Machine-learning estimates, not calculations

compound & space group & case & theory & result \\
\hline
tetragonal tin monoxide & - & boron-aluminum pair (BSn–AlSn) & estimated HSE06 & pair binding energy for Al_Sn× + B_Sn• -> (Al_Sn–B_Sn)• (isolated defects minus complex) 0.29 eV \\
GaP (gallium phosphide) & - & tellurium-lithium pair (TeP–LiGa) & ML-predicted HSE06 & pair binding energy for Fermi energy at the valence band edge (isolated defects minus complex) 0.8 eV \\
alpha-alumina & R-3c & chromium-chromium pair (Cr_i–Cr_i) & ML-HSE06 & pair binding energy for Cr_i• + Cr_i•• -> (Cr_i–Cr_i)••• (isolated defects minus complex) -0.01 eV \\
wurtzite ZnO & P63mc & Ge on Zn's site next to interstitial K & estimated HSE06 & pair binding energy for Ge_Zn× + K_i• -> (Ge_Zn–K_i)• (isolated defects minus complex) 0.18 eV \\
InGaZnO4 (IGZO) & P2/m & sulfur-magnesium pair (SO–MgIn), alloy with ordered site occupancy & ML-estimated HSE06 & pair binding energy for Mg_In′ + S_O•••• -> (Mg_In–S_O)••• (isolated defects minus complex) 2.15 eV \\
C (carbon) & Fd-3m & manganese-beryllium pair (Mn_i–Be_C) & surrogate HSE06 & pair binding energy for Fermi energy at the conduction band edge (isolated defects minus complex) 2.17 eV \\
h-BN & P63/mmc & S on N's site next to Ti on B's site & estimated HSE06 & pair binding energy for S_N× + Ti_B′ -> (S_N–Ti_B)′ (isolated defects minus complex) 1.63 eV \\
wurtzite GaN & P63mc & interstitial Co next to interstitial Ga & surrogate HSE06 & pair binding energy for Co_i• + Ga_i• + e⁻ -> (Co_i–Ga_i)• (isolated defects minus complex) 0.46 eV \\
2H-tungsten diselenide & - & sodium-zinc pair (Na_i–Zn_W) & ML-predicted HSE06 & pair binding energy for Zn_W′′′′ + Na_i• -> (Zn_W–Na_i)′′′ (isolated defects minus complex) 1.55 eV \\
monoclinic hafnium oxide & P21/c & nitrogen-calcium pair (N_i–Ca_Hf) & estimated HSE06 & pair binding energy for Ca_Hf′′ + N_i••• -> (Ca_Hf–N_i)• (isolated defects minus complex) 2.37 eV \\
2H-tungsten disulfide & - & oxygen-vacancy pair (O_i–v_W) & ML-HSE06 & pair binding energy for v_W× + O_i× -> (v_W–O_i)× (isolated defects minus complex) 1.35 eV \\
zinc-blende GaSb & F-43m & interstitial Cu next to interstitial Ni & estimated HSE06 & pair binding energy for Cu_i• + Ni_i× -> (Cu_i–Ni_i)• (isolated defects minus complex) 0.09 eV \\
alpha-quartz SiO2 & P3221 & P on Si's site next to interstitial K & estimated HSE06 & pair binding energy for P_Si′ + K_i• -> (P_Si–K_i)× (isolated defects minus complex) 2.17 eV \\
4H-silicon carbide & - & substitutional yttrium on the silicon site complexed with substitutional vanadium on the silicon site & estimated HSE06 & pair binding energy for vanadium_Si′ + Y_Si′ -> (vanadium_Si–Y_Si)′′ (isolated defects minus complex) -0.39 eV \\
MgO (magnesium oxide) & - & scandium-niobium pair (ScMg–NbMg) & ML-predicted HSE06 & pair binding energy for Fermi energy at mid-gap (isolated defects minus complex) -0.73 eV \\
hexagonal lanthanum oxide & P-3m1 & potassium-titanium pair (K_i–Ti_La) & surrogate HSE06 & pair binding energy for Fermi energy at mid-gap (isolated defects minus complex) 0.37 eV \\
tetragonal strontium titanate & I4/mcm & tungsten-germanium pair (WSr–GeSr) & ML-HSE06 & pair binding energy for Fermi energy at the conduction band edge (isolated defects minus complex) 0.67 eV \\
sinoite (disilicon dinitride oxide) & - & oxygen-fluorine pair (ON–FO) & ML-predicted HSE06 & pair binding energy for Fermi energy at the conduction band edge (isolated defects minus complex) -0.54 eV \\
anatase (titanium dioxide) & - & potassium-gallium pair (K_i–Ga_O) & ML-predicted HSE06 & pair binding energy for Fermi energy at the conduction band edge (isolated defects minus complex) 0.26 eV \\
ordered Hf0.5Zr0.5O2 & Pc & tantalum-rhenium pair (TaHf–ReZr), alloy with ordered site occupancy & ML-estimated HSE06 & pair binding energy for Re_Zr′′ + Ta_Hf′ -> (Re_Zr–Ta_Hf)′′′ (isolated defects minus complex) 0.39 eV \\
zinc-blende InP & F-43m & Ba on In's site next to a vacancy of P & ML-predicted HSE06 & pair binding energy for neutral pair from neutral constituents (isolated defects minus complex) 2.25 eV \\
cuprite cuprous oxide & - & vacancy-tantalum pair (VCu–TaCu) & ML-HSE06 & pair binding energy for Ta_Cu•• + v_Cu′ -> (Ta_Cu–v_Cu)• (isolated defects minus complex) 1.5 eV \\
wurtzite AlN & P63mc & Se on N's site next to interstitial N & ML-HSE06 & pair binding energy for Se_N• + N_i• -> (Se_N–N_i)•• (isolated defects minus complex) -0.48 eV \\
HfSiO4 (hafnium silicate) & I41/amd & beryllium-nitrogen pair (Be_i–N_O) & estimated HSE06 & pair binding energy for N_O′ + Be_i′′ -> (N_O–Be_i)′′′ (isolated defects minus complex) -0.27 eV \\